Estimates from a network trained on simulations for real and hypothetical materials (not first-principles results):

compound  method  remark  result
amorphous Ge52Si23Se16S9  ML-HSE06 hybrid DFT  a learned potential made the glass  estimated E_g (without band tails) 1.70 eV
amorphous Si24Ga13Se44Te19  ML-HSE06 hybrid DFT  a learned potential made the glass  estimated E_g (without band tails) 2.25 eV
SiO2-Ta2O5-Y2O3 glass (molar ratio 67.5:28.5:4)  ML-HSE06 hybrid DFT  a learned potential made the glass  estimated bandgap with tail states 5.07 eV
Si0.58Al0.26Ta0.16O1.54N0.27 glass  ML-r2SCAN meta-GGA  a learned potential made the glass  estimated bandgap with tail states 3.00 eV
amorphous Ge11Se4S85  ML-HSE06 hybrid DFT  a learned potential made the glass  estimated E_g (without band tails) 3.19 eV
amorphous Al60As40 oxide  ML-HSE06 hybrid DFT  a learned potential made the glass  estimated bandgap with tail states 4.85 eV
amorphous Si76Ti15Mg9 oxide  ML-r2SCAN meta-GGA  a learned potential made the glass  estimated bandgap with tail states 3.20 eV
SiO2-Al2O3-Y2O3 glass (molar ratio 71:25.2:3.9)  ML-r2SCAN meta-GGA  a learned potential made the glass  estimated bandgap with tail states 4.62 eV